Estimates for ideal, clean interfaces

the Ta(110)–ZrSi(210) (FeB type) interface was studied in ML-predicted r²SCAN+rVV10 (remark: this method has passed no lab check, and failed one on pairs that react), where its work of separation equals 3.74 J/m².
Within ML-predicted r²SCAN+rVV10, bcc V(110) on MAX-phase Ti₂AlN(0001) is found to have a work of separation of 4.94 J/m².
Within ML-predicted r²SCAN+rVV10, cubic ScAl₃(111) on monoclinic CaGa₄O₇(110) (remark: this method failed a lab check: work of separation) is found to have a work of separation of 1.99 J/m².
Within ML-predicted r²SCAN+rVV10, tetragonal Ni₂B(101) on cubic SrTe(100) (remark: this method failed a lab check: work of separation) is found to have a work of separation of 1.25 J/m².
Pm-3m HfRu(100) on R3m RbIO3(11-20) was studied in ML-predicted r²SCAN+rVV10 (remark: this method failed a lab check: work of separation), where its work of separation equals 6.06 J/m².
cubic Li₂Se(110) on tetragonal PrOBr(001) was studied in ML-predicted r²SCAN+rVV10, where its work of separation equals 0.3 J/m².
C49 ZrSi₂(010) on fcc Ag(111) was studied in ML-predicted r²SCAN+rVV10, where its work of separation equals 2.38 J/m².
Within ML-predicted r²SCAN+rVV10, PuBr3-type DyCl₃(001) on cubic NaF(100) is found to have a work of separation of 0.14 J/m².
Within ML-predicted r²SCAN+rVV10, orthorhombic ScSi(111) on A15 Cr₃Si(100) is found to have a work of separation of 3.49 J/m².
Within ML-predicted r²SCAN+rVV10, the Mg(0001)–ZrSi(210) (FeB type) interface (remark: this method has passed no lab check, and failed one on pairs that react) is found to have a work of separation of 1.82 J/m².
Within ML-predicted r²SCAN+rVV10, the Ru(0001)–Sr₂TiO₄(001) (K2NiF4 type) interface (remark: this method failed a lab check: a work of adhesion's change between two substrates) is found to have a work of separation of 1.01 J/m².
cubic VN(100) on L12 VIr₃(100) was studied in ML-predicted r²SCAN+rVV10, where its work of separation equals 3.3 J/m².